A fitted model's guesses for possibly hypothetical materials:

1. NdB₆(111) on top of InGaSb₂(001) [zincblende (100)]: ML-r2SCAN+rVV10 (remark: this method failed a lab check) work of separation 0.75 J/m²
2. Al(100) on top of HfIr₃(110), coincidence cell 4: ML-r2SCAN+rVV10 (remark: this method failed a lab check) work of separation 5.62 J/m²
3. R-3m RbTmO2(10-14) on P63/mmc BaAgSb(10-12): ML-r2SCAN+rVV10 (remark: this method failed a lab check) work of separation 0.62 J/m²
4. TaNi₂(001) on top of hexagonal Si₃N₄(10-10): ML-r2SCAN+rVV10 (remark: this method failed a lab check) work of separation 3.15 J/m²
5. Im-3m K(100) on I41/a CaWO4(101): ML-r2SCAN+rVV10 (remark: this method failed a lab check) work of separation 0.64 J/m²
6. R-3m Ba3P2O8(0001) on Imma Ca3GeO(110): ML-r2SCAN+rVV10 (remark: this method failed a lab check) work of separation 0.81 J/m²
7. ZrRh₃(100) on top of ZnSnSb₂(100): ML-r2SCAN+rVV10 (remark: this method failed a lab check) work of separation 3.06 J/m²
8. SrBi₂Ta₂O₉(100) on top of WSe₂(0001): ML-r2SCAN+rVV10 (remark: this method failed a lab check) work of separation 0.30 J/m²
9. W₅Si₃(100) on top of PrBr₃(10-10): ML-r2SCAN+rVV10 (remark: this method failed a lab check) work of separation 0.59 J/m²
10. Nb₄N₅(001) on top of BaF₂(111): ML-r2SCAN+rVV10 (remark: this method failed a lab check) work of separation 0.81 J/m²
11. rhombohedral BaTiO₃(11-20) on top of YScO₃(100): ML-r2SCAN+rVV10 (remark: this method failed a lab check) work of separation 2.75 J/m²
12. Ba₃TiS₅(001) on top of MoO₃(100): ML-r2SCAN+rVV10 (remark: this method failed a lab check) work of separation 0.76 J/m²
13. BaNbO₃(100) on top of Cu₃Al(001): ML-r2SCAN+rVV10 (remark: this method failed a lab check) work of separation 1.69 J/m²
14. TaS₂(0001) on top of InSb(110): ML-r2SCAN+rVV10 (remark: this method failed a lab check) work of separation 0.40 J/m²
15. Pd₇Se₄(010) on top of RuAl(110): ML-r2SCAN+rVV10 (remark: this method failed a lab check) work of separation 3.03 J/m²
16. CaNb₂O₆(010) on top of RbN₃(001): ML-r2SCAN+rVV10 (remark: this method failed a lab check) work of separation 0.71 J/m²
17. P-3m1 CaI2(0001) on I-42d SiO2(110): ML-r2SCAN+rVV10 (remark: this method failed a lab check) work of separation 0.46 J/m²
18. Be(10-10) on top of Nb₃Pt(111): ML-r2SCAN+rVV10 (remark: this method failed a lab check) work of separation 4.12 J/m²
19. Ti₃Al(0001) on top of SrGeTeO₆(0001): ML-r2SCAN+rVV10 (remark: this method failed a lab check) work of separation 1.82 J/m²
20. BaMg₂Sb₂(10-11) on top of CuInS₂(110): ML-r2SCAN+rVV10 (remark: this method failed a lab check) work of separation 0.65 J/m²
21. P63/mmc Ti(0001) on P4/mmm TiAl(101), fit 2: ML-r2SCAN+rVV10 (remark: this method failed a lab check) work of separation 4.19 J/m²
22. TiN(100) on top of Cu₂ZnGeSe₄(001): ML-r2SCAN+rVV10 (remark: this method failed a lab check) work of separation 0.95 J/m²
23. R-3m CuAlO2(01-12) on Im-3m Mo(110): ML-r2SCAN+rVV10 (remark: this method failed a lab check) work of separation 2.19 J/m²
24. R3m InSe(0001) on 4H SiC(0001)A: ML-r2SCAN+rVV10 (remark: this method failed a lab check) work of separation 1.21 J/m²
25. Mg(10-10) on top of Ir₂P(110): ML-r2SCAN+rVV10 (remark: this method failed a lab check) work of separation 3.03 J/m²
26. Tc(0001) on top of YTaO₄(001): ML-r2SCAN+rVV10 (remark: this method failed a lab check) work of separation 1.61 J/m²
27. In(110) on top of Ag₃PS₄(110): ML-r2SCAN+rVV10 (remark: this method failed a lab check) work of separation 0.66 J/m²
28. Ni(110) on top of SrSe(100): ML-r2SCAN+rVV10 (remark: this method failed a lab check) work of separation 1.42 J/m²
29. Pbcn W2C(010) on Fm-3m RbH(100): ML-r2SCAN+rVV10 (remark: this method failed a lab check) work of separation 1.46 J/m²
30. YSe(100) on top of InBr(010): ML-r2SCAN+rVV10 (remark: this method failed a lab check) work of separation 0.60 J/m²
31. LaRu₂(111) on top of SrCaSi(001): ML-r2SCAN+rVV10 (remark: this method failed a lab check) work of separation 1.85 J/m²
32. VH₂(111) on top of HoHg(110): ML-r2SCAN+rVV10 (remark: this method failed a lab check) work of separation 2.09 J/m²